Rough figures, taken from calculations and perturbed at random

{"compound": "3C-SiC", "system": "nearest-neighbor V_{C}–V_{Si} pair", "method": "approximate hybrid DFT (HSE06)", "remark": "v_Si can rearrange into a lower defect", "E_b (neutral pair from neutral constituents, > 0 is attractive) [eV]": 4.18}
{"compound": "cubic InP", "space_group": "F-43m, no. 216", "system": "nearest-neighbor O_{P}–V_{P} pair", "method": "approximate hybrid DFT (HSE06)", "remark": "the host may rearrange around O_P–v_P(0)", "E_b (O_{P}⁺ + V_{P}⁻ ⇌ (O_{P}–V_{P})⁰, > 0 is attractive) [eV]": 0.54}
{"compound": "wurtzite GaN", "system": "nearest-neighbor C_{N}–Liᵢ pair", "method": "approximate hybrid DFT (HSE06)", "(0/+) donor level above the valence band [eV]": -0.18}
{"compound": "hexagonal La₂O₃", "system": "nearest-neighbor Sr_{La}–V_{La} pair", "method": "approximate hybrid DFT (HSE06)", "remark": "the host may rearrange around Sr_La–v_La(-2); the host may rearrange around v_La(-1)", "E_b (Sr_{La}⁻ + V_{La}⁻ ⇌ (Sr_{La}–V_{La})²⁻, > 0 is attractive) [eV]": 0.13}
{"compound": "InGaZnO4", "space_group": "P2/m", "system": "Hf on In's site next to a vacancy of Ga, an ordered alloy", "method": "approximate hybrid DFT (HSE06)", "remark": "the host may rearrange around Hf_In–v_Ga(+1); Hf_In–v_Ga can rearrange into a lower defect; the host may rearrange around v_Ga(0); v_Ga can rearrange into a lower defect", "E_b (Hf_{In}⁺ + V_{Ga}⁰ ⇌ (Hf_{In}–V_{Ga})⁺, > 0 is attractive) [eV]": 0.39}
{"compound": "bixbyite Sc₂O₃", "system": "nearest-neighbor F_{O}–Zr_{Sc} pair", "method": "approximate hybrid DFT (HSE06)", "E_b (F_{O}⁺ + Zr_{Sc}⁰ ⇌ (F_{O}–Zr_{Sc})⁺, > 0 is attractive) [eV]": 0.04}
{"compound": "w-AlN", "system": "nearest-neighbor Be_{Al}–Hᵢ pair", "method": "approximate hybrid DFT (HSE06)", "(2−/0) transition level above the valence band [eV]": 4.39}
{"compound": "h-BN", "space_group": "P6₃/mmc, no. 194", "system": "nearest-neighbor C_{B}–N_{B} pair", "method": "approximate hybrid DFT (HSE06)", "E_b (C_{B}⁰ + N_{B}⁰ ⇌ (C_{B}–N_{B})⁰, > 0 is attractive) [eV]": 0.39}